A fitted model's guesses for possibly hypothetical materials:

1. cubic Cs2Sr2(SiO3)3 (I213, no. 199): ML-DFT-HSE06 electronic polarisability 23.1 Å³ per formula unit
2. Ra2TeSe5 (Cm): ML-r2SCAN and r2SCAN+rVV10 electronic polarisability 46.4 Å³ per formula unit
3. triclinic Gd3(BO3)S3 (P-1, no. 2): ML-DFT-HSE06 electronic polarisability 23.7 Å³ per formula unit
4. Ba6Na2Mg5P8 (Pm): ML-DFT-HSE06 electronic polarisability 76 Å³ per formula unit
5. Y3MnNaS7 (P63): ML-DFT-HSE06 electronic polarisability 42.5 Å³ per formula unit
6. monoclinic Li2FeSiTe3Se (Cm, no. 8): ML-r2SCAN and r2SCAN+rVV10 electronic polarisability 33.1 Å³ per formula unit
7. orthorhombic Ag2BO2F (Cmcm, no. 63): ML-r2SCAN and HSE06 electronic polarisability 8.7 Å³ per formula unit
8. monoclinic Ca4OSe3 (P2/c, no. 13): ML-DFT-HSE06 electronic polarisability 24.3 Å³ per formula unit
9. ZnFeAlO4 (Imma): ML-r2SCAN+U and HSE06 electronic polarisability 8.3 Å³ per formula unit
10. trigonal Y2NiSiO6 (P-31m, no. 162): ML-r2SCAN+U and HSE06 electronic polarisability 12.4 Å³ per formula unit
11. trigonal As4Cr2O9 (P-3c1, no. 165): ML-r2SCAN+U and HSE06 electronic polarisability 26.4 Å³ per formula unit
12. CuMgV4O12 (C2): ML-r2SCAN+U and HSE06 electronic polarisability 27.3 Å³ per formula unit
13. orthorhombic Sc2ThSe5 (Pnma, no. 62): ML-DFT-HSE06 electronic polarisability 32.1 Å³ per formula unit
14. tetragonal NaMg2InS4 (I-42m, no. 121): ML-DFT-HSE06 electronic polarisability 22.5 Å³ per formula unit
15. monoclinic SrO2 (strontium dioxide) (C2/c, no. 15): ML-DFT-HSE06 electronic polarisability 4.18 Å³ per formula unit
16. orthorhombic KAgO2 (Cmcm, no. 63): ML-DFT-HSE06 electronic polarisability 8.2 Å³ per formula unit
17. Mg2CdAs2 (R-3): ML-DFT-r2SCAN electronic polarisability 22.2 Å³ per formula unit
18. triclinic BaRaHf3Se4S4 (P-1, no. 2): ML-DFT-HSE06 electronic polarisability 56.5 Å³ per formula unit
19. triclinic PbBi4Ge5O18 (P-1, no. 2): ML-DFT-r2SCAN electronic polarisability 50.8 Å³ per formula unit
20. orthorhombic BaSrGeSe3 (Pnma, no. 62): ML-r2SCAN+rVV10 and HSE06 electronic polarisability 26.9 Å³ per formula unit
21. tetragonal BeN2 (beryllium dinitride) (I4/mmm, no. 139): ML-DFT-HSE06 electronic polarisability 3.23 Å³ per formula unit
22. hexagonal Na6CdS4 (P63mc, no. 186): ML-DFT-HSE06 electronic polarisability 26.4 Å³ per formula unit
23. monoclinic BaYLiS3 (P21/m, no. 11): ML-r2SCAN and r2SCAN+rVV10 electronic polarisability 19.1 Å³ per formula unit
24. orthorhombic Ba2ZnSbP (Cmc21, no. 36): ML-DFT-HSE06 electronic polarisability 28.3 Å³ per formula unit
25. LiMn2P3O10 (P21/m): ML-DFT-HSE06 electronic polarisability 16.4 Å³ per formula unit
26. monoclinic Cs2NpO2Br4 (C2/m, no. 12): ML-DFT-HSE06 electronic polarisability 27.4 Å³ per formula unit
27. rhombohedral Pb4Bi2Te7 (R-3m, no. 166): ML-DFT-HSE06 electronic polarisability 85 Å³ per formula unit
28. NaVGa2O6 (C2/c): ML-DFT-HSE06 electronic polarisability 13.4 Å³ per formula unit
29. tetragonal Si12H16AgBF4As4O2 (P-4, no. 81): ML-r2SCAN and r2SCAN+rVV10 electronic polarisability 53.8 Å³ per formula unit
30. rhombohedral NaLaS2 (sodium lanthanum disulfide) (R-3m, no. 166): ML-r2SCAN and r2SCAN+rVV10 electronic polarisability 13.4 Å³ per formula unit
31. monoclinic K2Co3Nb2O8(OH)2 (C2/m, no. 12): ML-DFT-HSE06 electronic polarisability 25.9 Å³ per formula unit
32. triclinic NiV2F12 (P-1, no. 2): ML-r2SCAN+U+rVV10 and HSE06 electronic polarisability 15.8 Å³ per formula unit